{"formula": "tetragonal Ba2NdNbO6", "sg": "#87", "xc": "ML-r2SCAN", "hole mass (along c) [m_e]": 2.62}
{"formula": "rhombohedral K2At2BrF3", "sg": "#166", "xc": "ML-r2SCAN", "hole mass (along c) [m_e]": 4.9}
{"formula": "trigonal Sr6Mn2Sn3PbO18", "sg": "#164", "xc": "ML-r²SCAN+U", "hole mass (along c) [m_e]": 2.82}
{"formula": "tetragonal Ag2FeInS4", "sg": "#121", "xc": "ML-r2SCAN", "hole mass (along c) [m_e]": 1.93}
{"formula": "rhombohedral RbBiS2", "sg": "#166", "xc": "ML-r²SCAN+rVV10", "hole mass (along c) [m_e]": 7.4}
{"formula": "orthorhombic ZnCd2Ag2I2Cl4", "sg": "#62", "xc": "ML-r²SCAN+rVV10", "hole mass (along c) [m_e]": 2.93}
{"formula": "monoclinic DyMoO4Br", "sg": "#12", "xc": "ML-r2SCAN", "hole mass (along c) [m_e]": 0.33}
{"formula": "tetragonal Cd(O2)F2", "sg": "#120", "xc": "ML-r²SCAN+rVV10", "hole mass (along c) [m_e]": 14.8}
{"formula": "tetragonal Ca4PSe2Br", "sg": "#139", "xc": "ML-r2SCAN", "hole mass (along c) [m_e]": 1.05}
{"formula": "orthorhombic Sr3VS5", "sg": "#62", "xc": "ML-r²SCAN+rVV10", "hole mass (along c) [m_e]": 9.6}
{"formula": "trigonal CsK2LaCl6", "sg": "#149", "xc": "ML-r²SCAN+rVV10", "hole mass (along c) [m_e]": 10.7}
{"formula": "rhombohedral NaSi2(PO4)3", "sg": "#167", "xc": "ML-r2SCAN", "hole mass (along c) [m_e]": 4.4}
{"formula": "triclinic La3YCoC2S10", "sg": "#1", "xc": "ML-r2SCAN", "hole mass (along c) [m_e]": 4.0}
{"formula": "Hf2Se3S", "sg": "Pmn21", "xc": "ML-r²SCAN+rVV10", "hole mass (along c) [m_e]": 1.69}
{"formula": "monoclinic KGa(NH2)4", "sg": "#12", "xc": "ML-r²SCAN+rVV10", "hole mass (along c) [m_e]": 4.4}
{"formula": "monoclinic Ra5B4O10F2", "sg": "#15", "xc": "ML-r2SCAN", "hole mass (along c) [m_e]": 6.7}
{"formula": "Gd4Zr3BeB2O16", "sg": "Cc", "xc": "ML-r2SCAN", "hole mass (along c) [m_e]": 4.3}
{"formula": "Rb2ZrI4Br2", "sg": "Imm2", "xc": "ML-r²SCAN+rVV10", "hole mass (along c) [m_e]": 0.96}
{"formula": "orthorhombic LaPS4", "sg": "#73", "xc": "ML-r²SCAN+rVV10", "hole mass (along c) [m_e]": 2.49}
{"formula": "orthorhombic GaPTe", "sg": "#61", "xc": "ML-r2SCAN", "hole mass (along c) [m_e]": 1.28}
{"formula": "SrYPS", "sg": "R3m", "xc": "ML-r2SCAN", "hole mass (along c) [m_e]": 1.03}
{"formula": "RbAcF4", "sg": "Pmmn", "xc": "ML-r2SCAN", "hole mass (along c) [m_e]": 12.3}
{"formula": "K2LiScF6", "sg": "R-3", "xc": "ML-r2SCAN", "hole mass (along c) [m_e]": 7.2}
{"formula": "monoclinic TlPSeS", "sg": "#4", "xc": "ML-r²SCAN+rVV10", "hole mass (along c) [m_e]": 1.10}
{"formula": "Pr4Bi2S9", "sg": "Pnma", "xc": "ML-r²SCAN+rVV10", "hole mass (along c) [m_e]": 1.31}
{"formula": "SrBr2", "sg": "Pnma", "xc": "ML-r²SCAN+rVV10", "hole mass (along c) [m_e]": 2.27}
{"formula": "tetragonal Tl4SrS3", "sg": "#130", "xc": "ML-r²SCAN+rVV10", "hole mass (along c) [m_e]": 0.41}
{"formula": "tetragonal BaPr2MgS5", "sg": "#140", "xc": "ML-r2SCAN", "hole mass (along c) [m_e]": 0.74}
{"formula": "SrP2O6", "sg": "P212121", "xc": "ML-r2SCAN", "hole mass (along c) [m_e]": 10.2}
{"formula": "triclinic ZnSi8MoS3", "sg": "#2", "xc": "ML-r²SCAN+rVV10", "hole mass (along c) [m_e]": 1.25}
{"formula": "CsH2PO4", "sg": "Fdd2", "xc": "ML-r2SCAN", "hole mass (along c) [m_e]": 13.7}
{"formula": "orthorhombic BiF3", "sg": "#40", "xc": "ML-r²SCAN+rVV10", "hole mass (along c) [m_e]": 4.0}